Surrogate-model predictions

crystal; functional; remark; result
cubic CdSe(100) covered by rhombohedral Ni₃Se₂(10-11); ML-estimated r²SCAN+rVV10; this method failed a lab check: work of separation; work per unit area to separate the interface into two free surfaces 1 J/m2
orthorhombic InS(101) covered by fcc Au(110); ML-estimated r²SCAN+rVV10; this method failed a lab check: work of separation; work per unit area to separate the interface into two free surfaces 1.2 J/m2
Ce(001) on TaB(101) (CrB structure); ML-estimated r²SCAN+rVV10; this method has passed no lab check, and failed one on pairs that react; reversible work per unit area to separate the interface into two free surfaces 3.4 J/m2
cubic CoSi₂(111) covered by orthorhombic TiSi(001); ML-estimated r²SCAN+rVV10; -; work per unit area to separate the interface into two free surfaces 3.6 J/m2